Properties predicted by machine learning for possibly hypothetical materials:

NbLa₄H₈I₃O₈ (space group Cmc2₁) by ML-r²SCAN -> valence-band hole effective mass 5.0 m₀
film of Fe(110) on Nb-ended NbB₂(0001) (aluminium diboride type) by ML-r2SCAN+rVV10 (remark: this method failed a lab check) -> work of separation 5.21 J m⁻²